Machine-learning estimates, not calculations

{"formula": "cubic Ag (111)/orthorhombic PdSi (101)", "xc": "ML-r2SCAN+rVV10", "interface separation energy [J/m²]": 2.1}